Rough figures, taken from calculations and perturbed at random.

Evaluating the binding energy (positive if they attract) (v_N(+1) + H_i(-1) → v_N–H_i(0)) for a vacancy of N next to interstitial H in wurtzite GaN (P63mc) with approximate HSE06 gives about 2.08 eV.
The entry for a defect pair of an oxygen-site vacancy and a substitutional carbon impurity at the silicon site in α-quartz SiO2 (No. 154) (remark: C_Si–v_O(0) may not be converged; C_Si–v_O(0) has rearranged away from the named sites) records the approximate r2SCAN binding energy (positive if they attract) (C_Si(0) + v_O(0) → C_Si–v_O(0)) as about 1.0 eV.
Result for Al on Sc's site next to F on O's site in cubic Sc2O3 (Ia-3), approximate HSE06 level, binding energy (positive if they attract) (Al_Sc(0) + F_O(0) → Al_Sc–F_O(0)): 0.41 eV.
Approximate r2SCAN | a defect pair of a substitutional silicon impurity at the aluminum site and a substitutional carbon impurity at the oxygen site in corundum (Al2O3) | binding energy (positive if they attract) (C_O(-2) + Si_Al(+1) → C_O–Si_Al(-1)) | 2.21 eV
Approximate PBE0 | a defect pair of a silicon-site vacancy and a substitutional germanium impurity at the silicon site in low quartz (SiO2) (remark: Ge_Si–v_Si(-1) may not be converged; Ge_Si–v_Si can rearrange into a lower defect) | binding energy (positive if they attract) (Ge_Si(0) + v_Si(-1) → Ge_Si–v_Si(-1)) | about 1.54 eV
With approximate PBE0, the binding energy (positive if they attract) (v_Mg(-2) + v_Mg(-1) → v_Mg–v_Mg(-3)) for a magnesium divacancy in Mg1 O1 is about -0.6 eV.
With approximate r2SCAN, the binding energy (positive if they attract) (v_C(0) + H_i(-1) → v_C–H_i(-1)) for a defect pair of an interstitial hydrogen atom and a carbon-site vacancy in 4H-SiC (No. 186) is 1.65 eV.
We consider a defect pair of a substitutional nitrogen impurity at the oxygen site and a substitutional fluorine impurity at the oxygen site in theta-Al2O3 (No. 12), for which the approximate HSE06 binding energy (positive if they attract) (Fermi level at the valence band's top) is about -1.7 eV.
With the approximate HSE06 functional, the binding energy (positive if they attract) (Cl_Se(+1) + v_Zn(-2) → Cl_Se–v_Zn(-1)) for Cl on Se's site next to a vacancy of Zn in zinc-blende ZnSe (F-43m) works out to about 1.27 eV.
At the approximate PBE0 level, the binding energy (positive if they attract) (C_O(+1) + C_O(+1) → C_O–C_O(+2)) for a defect pair of a substitutional carbon impurity at the oxygen site and a substitutional carbon impurity at the oxygen site in monoclinic ZrO2 (remark: a level of C_O–C_O may be missing) is about 5.66 eV.
Within the approximate r2SCAN approximation, the binding energy (positive if they attract) (Cu_Ga(-1) + Te_As(+1) → Cu_Ga–Te_As(0)) for a defect pair of a substitutional tellurium impurity at the arsenic site and a substitutional copper impurity at the gallium site in As1 Ga1 takes the value 0.27 eV.
For a defect pair of a substitutional silicon impurity at the gallium site and a substitutional manganese impurity at the gallium site in Ga1 N1, approximate HSE06 gives the binding energy (positive if they attract) (Fermi level at mid-gap) as 0.91 eV.
